Neural-network predictions:

Q: What does ML-DFT-r2SCAN give for a neutral Ir vacancy in Sc3Co8Ir2Pd4 (Imma) (Ir-rich)?
A: The defect formation energy is 1.59 eV.

Q: What does ML-DFT-r2SCAN give for a neutral Zr vacancy in Ge2 Ru2 Zr1 (I4/mmm) (in the zirconium-rich limit)?
A: The defect formation energy is 3.21 eV.

Task: estimate the ML-DFT-HSE06 result for a neutral O vacancy in Cs4BeAl3Ti3O12(AsO4) (P1) (O-rich).
Answer: defect formation energy 2.28 eV

Q: What does ML-DFT-r2SCAN give for a neutral S vacancy in Ag2 Mg1 S2 Si1 Te2 (C2) (in the sulfur-rich limit)?
A: The defect formation energy is 2.51 eV.

Q: What does ML-DFT-r2SCAN give for a neutral Tc vacancy in N2 Tc1 Zr2 (R3m) (in the technetium-rich limit)?
A: The defect formation energy is 0.49 eV.

Task: estimate the ML-r2SCAN+U result for a neutral O vacancy in Lu2 O5 Pb2 (P-4m2) (in the oxygen-rich limit).
Answer: defect formation energy 4.42 eV

Task: estimate the ML-DFT-r2SCAN result for a neutral Pt vacancy in Mn5 Pt3 (R-3m) (in the platinum-rich limit).
Answer: defect formation energy 2.27 eV

Task: estimate the ML-DFT-r2SCAN result for a neutral N vacancy in Bi1 Ca1 Mg2 N1 (P4/mmm) (in the nitrogen-rich limit).
Answer: defect formation energy 2.71 eV